Approximate values from a learned model for possibly hypothetical materials:

We ran ML-DFT-HSE06 on Ca2LaRuO6 (space group Pc) and found that its estimated VBM–CBM gap is 2.86 eV.

We ran ML-DFT-r2SCAN on tetragonal In<sub>31</sub>CrO<sub>32</sub> (space group No. 107) and found that its high-frequency dielectric constant ε<sub>∞</sub> (r2SCAN) is 5.27.

We ran ML-DFT-HSE06 on O vacancy in NiLa2O4 (space group Pnma) (remark: further charges may be stable) and found that its donor level (+/0) above E<sub>v</sub> is 3.03 eV.

We ran ML-DFT-r2SCAN on a Nb<sub>3</sub>Sn gate electrode on amorphous ZrO<sub>2</sub> (remark: a learned potential made the glass; this method failed a lab check) and found that its effective work function (EWF) is 4.06 eV.